Values estimated by a neural network for possibly hypothetical materials (not calculations).

| formula | symmetry | theory | bulk modulus [GPa] |
|---|---|---|---|
| BeFe14Bi3 | P-62m, hexagonal | ML-r2SCAN meta-GGA | 95 |